| crystal | space group | case | functional | remark | (+/0) defect level above the top of the valence band [eV] |
|---|---|---|---|---|---|
| MoO3 (molybdenum oxide) | Pnma, #62 | Co_Mo center | ML-HSE06 hybrid DFT | further charges may be stable | 0.9 |
| AgCuCdSiSe4 | I-4, #82 | Mn_Cu center | ML-r2SCAN with HSE06 band edges | further charges may be stable | 1.3 |
| BiB2O4F | P32, #145 | N_O center | ML-DD-RSH-CAM | further charges may be stable | 1.4 |
| Zn2WO4 | C2/c | Br on O's site | ML-r2SCAN with HSE06 band edges | further charges may be stable | 0.8 |
| Ni3Zr2O7 (nickel zirconium oxide) | I4/mmm, #139 | Cl_O center | ML-HSE06 hybrid DFT | further charges may be stable | 3.0 |
| BaSc2TiO6 | R3 | Sc on Ba's site | ML-HSE06 hybrid DFT | further charges may be stable | 3.8 |
| HgCd2Se2S | Cmc21 | As on S's site | ML-HSE06 hybrid DFT | further charges may be stable | 0.3 |
| Sr2In2O5 | C2/m | interstitial H | ML-DD-RSH-CAM | further charges may be stable | 4.2 |